crystal & space group & theory & remark & result \\
\hline
Zn3Ga3Li4 & P3m1 & ML-DFT-r2SCAN & - & E_form -0.25 eV/atom \\
Rb4U3VO12 & I4/mmm & ML-DFT-HSE06 & - & estimated band gap 2.69 eV \\
AlCuLa & P3m1 & ML-r2SCAN+rVV10 & - & rigidity modulus 23.1 GPa \\
Zn0.1875Cd0.8125Se/In0.6875Al0.3125As0.5Sb0.5 heterojunction, coherently strained to (001)-oriented Zn0.375Cd0.625Se & - & ML-HSE06+SOC & this method failed a lab check & conduction band step from Zn0.1875Cd0.8125Se to In0.6875Al0.3125As0.5Sb0.5 0.48 eV \\
SnGaMg2Hf3N3 & I-4 & ML-DFT-r2SCAN & - & incompressibility 125 GPa \\
C16F20O3 & P-1 & ML-r2SCAN+rVV10 & - & m_e* 7.0 m_0 \\
Si16C16HCl & Pnma & ML-DFT-r2SCAN & - & high-frequency dielectric constant ε_∞ (r2SCAN) 6.05 \\
ZnLiFrSe2 & I-4m2 & ML-DFT-r2SCAN & - & incompressibility 29.1 GPa \\